Estimated by a model fitted to DFT

When Fm-3m Rh(100) on P21/c SrNb2O6(101) is calculated with surrogate r2SCAN+rVV10 (remark: this method failed a lab check: work of separation), the work of separation is 1.53 J/m^2.